Estimated by a model fitted to DFT

1. monoclinic HfO2 (P21/c), Nb on Hf's site next to interstitial Ni: ML-estimated HSE06 hybrid DFT (remark: shallow levels aren't counted) (+3/+2) charge transition level above the VBM 2.04 eV
2. monoclinic ZrO2 (P21/c), Sr on Zr's site next to W on Zr's site: ML-predicted HSE06 hybrid DFT (remark: shallow levels aren't counted) (-2/-3) charge transition level above the VBM 5.2 eV
3. alpha-Al2O3 (R-3c), Cd on Al's site next to interstitial O: ML-estimated HSE06 hybrid DFT binding energy (isolated defects minus complex) for Fermi level in the middle of the gap 0.28 eV
4. 3C-CSi, Cu_i migration, charge state +2: surrogate r2SCAN meta-GGA migration barrier 1.92 eV
5. wurtzite AlN (P63mc), Ca on Al's site next to interstitial Mn: surrogate HSE06 hybrid DFT binding energy (isolated defects minus complex) for Ca_Al (q = -1) + Mn_i (q = 0) ⇌ (Ca_Al-Mn_i) (q = -1) 0.37 eV
6. 2H-S2W, tungsten monovacancy neighboring fluorine in an interstitial position: ML-estimated HSE06 hybrid DFT (remark: shallow levels aren't counted) (-1/-2) charge transition level below the CBM 0.68 eV
7. HfO4Zr (#7), substitutional nitrogen on the oxygen site neighboring substitutional yttrium on the hafnium site, an ordered alloy: ML-predicted HSE06 hybrid DFT (remark: shallow levels aren't counted) (0/-2) charge transition level above the VBM 2.17 eV
8. rutile TiO2 (P42/mnm), Cl on O's site next to a vacancy of Ti: ML-HSE06 hybrid DFT binding energy (isolated defects minus complex) for Fermi level in the middle of the gap -0.89 eV
9. wurtzite GaN (P63mc), Lu on Ga's site next to interstitial Fe: ML-estimated HSE06 hybrid DFT (remark: shallow levels aren't counted) (+3/+2) charge transition level above the VBM 0.15 eV
10. quartz (O2Si) (#154), substitutional arsenic on the oxygen site neighboring sodium in an interstitial position: ML-estimated HSE06 hybrid DFT (remark: shallow levels aren't counted) (+2/+1) charge transition level below the CBM 6.32 eV
11. diamond cubic Si, titanium on a lattice site neighboring oxygen in an interstitial position: ML-estimated HSE06 hybrid DFT binding energy (isolated defects minus complex) for Ti_Si (q = 0) + O_i (q = 0) ⇌ (Ti_Si-O_i) (q = 0) 0.36 eV
12. CuAu-I ordered As2GaIn, substitutional magnesium on the gallium site neighboring substitutional zirconium on the gallium site, an ordered alloy: estimated HSE06 hybrid DFT binding energy (isolated defects minus complex) for Mg_Ga (q = -1) + Zr_Ga (q = +1) ⇌ (Mg_Ga-Zr_Ga) (q = 0) 0.28 eV